Machine-learning estimates, not calculations

Task: estimate the estimated HSE06 result for the Re-vacancy pair (Re_B–V_B) in h-boron nitride.
Answer: binding energy (positive if they attract) (Re_B(+2) + v_B(-1) → Re_B–v_B(+1)) 3.79 eV

Q: What does ML-estimated HSE06 give for the Nb-K pair (Nb_Sn–Kᵢ) in alpha-stannous oxide?
A: The binding energy (positive if they attract) (Nb_Sn(+1) + K_i(+1) → Nb_Sn–K_i(+2)) is -0.17 eV.